Surrogate-model predictions

At the surrogate r2SCAN+rVV10 level, cubic YIr2 (100) on a tetragonal Sr4As2O (001) substrate (remark: this method failed a lab check: work of separation) shows a work of separation (WoS) of 1.74 J m⁻². At the surrogate r2SCAN+rVV10 level, the Mg (0001)/BeO (10−10) interface (remark: this method failed a lab check: a work of adhesion's change between two substrates) shows an interfacial cleavage energy of 0.39 J m⁻².